hexagonal (NH4)2MnF6 (No. 186) / ML-r²SCAN+U and HSE06 / static k value 5.72
Ca8Ti8Te7SO48 (P312) / ML-r²SCAN+U, with HSE06's ε∞ / static k value 14.5
CsCuO2 (Cmcm) / ML-PBEsol+U / static k value 7.5
monoclinic LiFeF4 (No. 14) / ML-r²SCAN+U, with HSE06's ε∞ / static k value 8.8
tetragonal K2SiMo3O12 (No. 119) / ML-r²SCAN0 / static k value 7.8
triclinic ordered Zr0.875Ti0.125O2 (No. 2) / ML-DFT (r2SCAN) / static k value 23.5
triclinic Rb3Ta2NbFe3Se3S6 (No. 2) / ML-r²SCAN+rVV10 / static k value 14.5
rhombohedral Zn3Sc2O6 (No. 160) / ML-DFT (r2SCAN) / static k value 14.5